Surrogate-model predictions

surrogate r²SCAN+rVV10 predicts that fluorite-type NiSi2(110) on top of rhombohedral Ni3C(10-14) has a work of separation of 3.81 J/m².
surrogate r²SCAN+rVV10 predicts that tetragonal YSi2(001) on top of tetragonal MnGa(001) has a work of separation of 3.86 J/m².
surrogate r²SCAN+rVV10 gives hexagonal Sc5Ge3(0001) on top of monoclinic Ni3Sn4(20-1) a work of separation of 2.57 J/m².
surrogate r²SCAN+rVV10 gives antiperovskite Ti3InN(110) on top of cubic Sr3SnO(110) a work of separation of 1.64 J/m².
surrogate r²SCAN+rVV10 predicts that fcc Pt(110) on top of bcc K(111) has a work of separation of 2.05 J/m².
surrogate r²SCAN+rVV10 predicts that tetragonal Mo5Si3(101) on top of tetragonal MoO2(101) has a work of separation of 3.27 J/m².
surrogate r²SCAN+rVV10 predicts that Fm-3m Pd(100) on P-1 HfZrO4(101) [baddeleyite (-101)] (remark: this method failed a lab check: work of separation) has a work of separation of 1.39 J/m².
surrogate r²SCAN+rVV10 predicts that Im-3m V(110) on P63/mmc Mg(0001) has a work of separation of 2.61 J/m².
surrogate r²SCAN+rVV10 predicts that orthorhombic Ir3Si4(100) on top of orthorhombic CaAg(111) has a work of separation of 2.38 J/m².
surrogate r²SCAN+rVV10 predicts that cubic TbHg(100) on top of cubic NaF(100) (remark: this method failed a lab check: work of separation) has a work of separation of 0.49 J/m².
surrogate r²SCAN+rVV10 predicts that NaTl-type LiGa(100) on top of tetragonal NbAs(101) has a work of separation of 1.91 J/m².
surrogate r²SCAN+rVV10 gives Na(110)/MgWO4(−111) (remark: this method failed a lab check: a work of adhesion's change between two substrates) a work of separation of 0.8 J/m².
surrogate r²SCAN+rVV10 gives rock-salt InTe(111) on top of cubic ZrB12(100) a work of separation of 1.58 J/m².
surrogate r²SCAN+rVV10 gives monoclinic Pt3Si(10-1) on top of trigonal Ni2In3(0001) a work of separation of 2.85 J/m².
surrogate r²SCAN+rVV10 predicts that L21 Co2FeAl(110) on top of α-Mg3Sb2(0001) (remark: this method failed a lab check: work of separation) has a work of separation of 1.66 J/m².
surrogate r²SCAN+rVV10 predicts that zinc-blende ZnTe(100) on top of cubic TlBr(100) has a work of separation of 0.31 J/m².
surrogate r²SCAN+rVV10 gives cubic SrZrO3(100) on top of trigonal BaZnO2(01-12) a work of separation of 1.71 J/m².
surrogate r²SCAN+rVV10 gives hexagonal YB2(10-11) on top of antifluorite Ir2P(111) a work of separation of 3.55 J/m².
surrogate r²SCAN+rVV10 predicts that fcc Rh(111) on top of cubic NiMnSb(110) has a work of separation of 3.83 J/m².
surrogate r²SCAN+rVV10 predicts that orthorhombic Bi2SiO5(100) on top of orthorhombic YCuS2(100) has a work of separation of 1.2 J/m².
surrogate r²SCAN+rVV10 gives L21 Co2MnAl(100) on top of tetragonal TiAl(110) a work of separation of 4.9 J/m².
surrogate r²SCAN+rVV10 gives anti-Ruddlesden–Popper Ca4Bi2O(001) on top of cubic SrS(100) a work of separation of 0.41 J/m².
surrogate r²SCAN+rVV10 predicts that hcp Er(0001) on top of rhombohedral Al2O3(01-12) (remark: this method failed a lab check: work of separation) has a work of separation of 2.13 J/m².
surrogate r²SCAN+rVV10 gives fcc Cu(111) on top of cubic BeS(110) (remark: this method failed a lab check: work of separation) a work of separation of 0.89 J/m².
surrogate r²SCAN+rVV10 predicts that orthorhombic Pd3B(001) on top of hexagonal Mo2GaC(0001) has a work of separation of 4.19 J/m².
surrogate r²SCAN+rVV10 predicts that cubic PrN(100) on top of cubic AlAs(100) has a work of separation of 1.33 J/m².
surrogate r²SCAN+rVV10 gives cubic YSb(100) on top of hexagonal BeO(10-10) (remark: this method failed a lab check: work of separation) a work of separation of 1.13 J/m².
surrogate r²SCAN+rVV10 predicts that rhombohedral MoB2(10-14) on top of CsCl-type LiTl(110) has a work of separation of 1.93 J/m².
surrogate r²SCAN+rVV10 gives fcc Ni(100) on top of trigonal CaCd2Sb2(10-11) (remark: this method failed a lab check: work of separation) a work of separation of 2.16 J/m².
surrogate r²SCAN+rVV10 predicts that orthorhombic Cu2SnTe3(010) on top of orthorhombic GeS(100) (remark: this method failed a lab check: work of separation) has a work of separation of 0.3 J/m².
surrogate r²SCAN+rVV10 predicts that orthorhombic Nb2C(011) on top of δ-NbN(100) has a work of separation of 2.28 J/m².
surrogate r²SCAN+rVV10 gives orthorhombic NiSi(111) on top of TaN(10-11) [P-6m2] a work of separation of 3.96 J/m².